Estimates for ideal, clean interfaces

estimated r²SCAN+rVV10 run on NiFe₂O₄(100) [spinel (110)] grown on NaF(100) finished: W_sep = 0.61 J m-2
estimated r²SCAN+rVV10 run on Li(111) grown on MgAl₂C₂(0001) (remark: this method failed a lab check: work of separation) finished: W_sep = 1.01 J m-2
estimated r²SCAN+rVV10 run on KNO₃(11-20) grown on LaSeF(10-10) finished: W_sep = 0.45 J m-2
estimated r²SCAN+rVV10 run on Ti₉Se₂(010) grown on Ag₂SiO₃(010) (remark: this method failed a lab check: work of separation) finished: W_sep = 2.86 J m-2
estimated r²SCAN+rVV10 run on W₂C(010) grown on NdCd(110) finished: W_sep = 3.52 J m-2
estimated r²SCAN+rVV10 run on LiZn(100) grown on LiF(100) (remark: this method failed a lab check: work of separation) finished: W_sep = 0.41 J m-2
estimated r²SCAN+rVV10 run on HgIn(10-14) grown on ScVO₄(110) (remark: this method failed a lab check: work of separation) finished: W_sep = 0.53 J m-2
estimated r²SCAN+rVV10 run on Cd(0001) grown on AlAs(110) (remark: this method failed a lab check: work of separation) finished: W_sep = 0.61 J m-2